ML-r²SCAN with HSE06 band edges predicts that Ga(Y) in InY2P3 [Cmc2_1, orthorhombic] (remark: further charges may be stable) has an acceptor level (0/-1) above Ev of 1.29 eV.
ML-r2SCAN gives La9FeGe12Rh21W2 [R3m, rhombohedral] a predicted energy band gap of 0.00 eV.
an ML model of a learned potential gives amorphous As82Al11Ti7 oxynitride with 37% N a dens. of 4.01 g/cm3.
ML-r²SCAN+rVV10 predicts that KInS2 [P4/mbm, tetragonal] has an effective mass of electrons of 0.35 m_e.
ML-r2SCAN gives Sr5Ti5Ag4As10Pd6(0 1 0) surface [Cmmm, orthorhombic] an adsorption energy of CH3 calculated with the r²SCAN functional of 0.68 eV.
ML-r2SCAN predicts that ZnB2S3O13 [Pnma, orthorhombic] (at 300 K) has an isotope-pure lattice thermal conductivity (LTC) of 1.80 W/mK.
ML-r²SCAN+rVV10 gives NdInSb2(1 1 8) surface [I-42d, tetragonal] a surface energy of 0.76 J/m2.
ML-r2SCAN predicts that SrZr2CN2(01-11) surface [P-3m1, trigonal] has a surface energy of 1.22 J/m2.
ML-HSE06 gives Ti5Os7Sb3 [R3m] a predicted energy band gap of 0.00 eV.
ML-RPBE predicts that TbNiGa(0 0 1) surface [Pnma, orthorhombic] has a RPBE Ead(CO) of -1.49 eV.
ML-r²SCAN+rVV10 predicts that Au(001) on Sr-ended SrHfO3(101) (orthorhombic perovskite structure) (remark: this method failed a lab check) has a W_sep of 0.96 J/m2.
ML-r2SCAN gives Hf2Al16Zn8GaRh12 [P4/mmm, tetragonal] a predicted energy band gap of 0.00 eV.
ML-r2SCAN predicts that InNiO3(0 0 1) surface [Pnma, orthorhombic] has a surface energy of 1.40 J/m2.
ML-r²SCAN+rVV10 predicts that Ra4P2O [Cmce, orthorhombic] has a formation energy per atom of -1.52 eV atom⁻¹.
ML-r2SCAN gives Sr2CuZn7 [P-4m2, tetragonal] a predicted energy band gap of 0.00 eV.
ML-r²SCAN+rVV10 with HSE06 band edges gives Fm-3m Ag(100) on F-43m InSb(100) (remark: this method failed a lab check) a φBn of -0.05 eV.
ML-HSEsol gives Na2CdTiO4 [P2_1, monoclinic] a predicted energy band gap of 4.39 eV.
ML-r2SCAN predicts that Pb4NbO4 [P4/nmm, tetragonal] has a formation energy per atom of -1.45 eV atom⁻¹.
ML-r2SCAN gives Y2CuNi [P2_1/m, monoclinic] a plasma energy ħω_p (r2SCAN) of 3.81 eV.
ML-r²SCAN+rVV10 gives CaCd5Te4S2 [F-43m, cubic] an αV/3 at 300 K of 3.5 ppm/K.
ML-r2SCAN predicts that ordered YSe0.2S0.8 [C2/m, monoclinic] has a shear modulus of 46.8 GPa.
ML-r2SCAN gives KLuGeO4 [Pnma, orthorhombic] (remark: without LO-TO splitting) a highest Γ-point phonon frequency of 848 cm^-1.
ML-r²SCAN with HSE06 band edges gives a MgB2/ZnO(000-1) Schottky contact (remark: this method failed a lab check) a φBn of -0.09 eV.
ML-r²SCAN and r²SCAN+rVV10 gives RbKTlCl3 [P21/m] an electronic dielectric constant of 2.71.